Machine-learning estimates, not calculations

alpha-alumina, sodium–hafnium defect pair (Na_{Al}–Hf_{Al})
functional: ML-predicted HSE06
remark: shallow levels aren't counted
(0/1−) acceptor level above the valence band: 1.14 eV